Predictions of a model fitted to DFT for known or invented materials (not first-principles results)

[ML-RPBE] LaNbGe3 in P63/mmc, (10-10) surface: adsorption energy of CO by RPBE = -0.75 eV
[an ML model of the study of adsorption in HSE06 (starting from r²SCAN's structures)] LaV3S9 in C2/c, (101) surface: adsorption energy of OH by HSE06 = 0.60 eV